Predictions of a model fitted to DFT for possibly hypothetical materials (not simulated directly)

| Formula | Symmetry | Functional | Remark | Result |
|---|---|---|---|---|
| amorphous Ag17Te50Se33 | - | ML-r2SCAN+rVV10 | a learned potential made the glass | ρ 6.07 g/cm^3 |
| Co2Te8Se14O47 | P2_1, #4 | ML-DFT-r2SCAN | - | average LTC at 300 K excluding isotope scattering, from r2SCAN Boltzmann transport calculations 1.10 W/m·K |